In place of calculations or measurements, all entries below give a machine-learned model's estimate of what the named method would yield. Some random noise has been added.

ML-HSE06 pairing energy (neutral defects, energy released on pairing) for N on O's site next to Sb on Ga's site in β-Ga2O3 (C2/m): 3.8 eV.
Going by ML-HSE06, the pair binding energy (neutral defects, positive if bound) for a Mg–Ba defect pair (Mg_{Si}–Ba_{Si}) in β-N4Si3 should be -0.3 eV.
ML-HSE06 puts the binding energy (neutral defects, positive = bound) for an As_Ge-Na_Ge pair in tetragonal GeO2 at 3.98 eV.
The entry for the Sb_O–Mn_i center in ZnO (zinc oxide) records the ML-HSE06 pair binding energy (energy cost of separating the pair) for neutral pair from neutral constituents as 2.2 eV.
According to ML-HSE06, the binding energy of the complex for neutral pair from neutral constituents (isolated defects minus complex) for the complex formed by C in an interstitial position and a substitutional P impurity at the O site in ceria (CeO<sub>2</sub>) (Fm-3m, #225) equals about 1.8 eV.
ML-HSE06 binding energy (neutral pair from neutral constituents, isolated defects minus complex) for a pair made of Au in an interstitial position and Zn in an interstitial position in monoclinic ZrO2: about 2.16 eV.
The predicted binding energy (energy released when two neutral defects form a neutral pair) for the nearest-neighbour configuration of a single Cu adatom and F on the Mo sublattice in 1L molybdenum ditelluride, using ML-HSE06, is 2.7 eV.
Within ML-HSE06, the E_bind (energy released on pairing) for neutral defects for the F–Nb complex (F_As–Nb_Ga) in zinc-blende GaAs comes to 0.7 eV.
If you need the complex binding energy (isolated defects minus complex) for neutral defects for Sb on O's site next to interstitial W in wurtzite BeO (P63mc), ML-HSE06 gives 5.66 eV.
Here the complex binding energy (neutral defects, positive = bound) for the F–Cu complex (FO–CuTi) in tetragonal strontium titanium oxide (I4/mcm, No. 140) is given by ML-HSE06 as 3.18 eV.
For reference, the ML-HSE06 binding energy of the complex for neutral defects (energy released on pairing) for Ge on Zr's site next to Ti on Zr's site in monoclinic ZrO2 (P21/c) is 0.6 eV.
The table lists the ML-HSE06 pairing energy (neutral defects, energy cost of separating the pair) for yttrium replacing tin next to an iron interstitial in α-tin monoxide as about -0.3 eV.
According to ML-HSE06, the binding energy of the complex (> 0 is attractive) for neutral pair from neutral constituents for Ba on Hf's site next to interstitial O in monoclinic HfO2 (P21/c) equals 1.13 eV.
Method: ML-HSE06; property: pairing energy (neutral defects, positive means attraction); structure: a defect pair of a Mg-on-Al substitution and a Sc-on-Al substitution in theta-aluminium oxide; value: 1.08 eV.
Property: binding energy (positive if they attract) (between neutral defects); system: the Cl_N–Pt_i center in c-BN; ML-HSE06 value: about 2.2 eV.
Within ML-HSE06, the E<sub>b</sub> (neutral defects, energy cost of separating the pair) for a B–C defect pair (B<sub>i</sub>–C<sub>i</sub>) in A-La<sub>2</sub>O<sub>3</sub> comes to about 4.95 eV.
As for the complex formed by a Sb dopant on an O site and B at an interstitial site in wurtzite ZnO (No. 186), the E_bind (neutral defects, positive if bound) with ML-HSE06 comes out at about 1.6 eV.
If you need the defect-defect binding energy for S occupying one Se site paired with an adsorbed N atom at nearest-neighbour distance in 1L molybdenum diselenide (remark: all defects neutral), ML-HSE06 gives -0.5 eV.
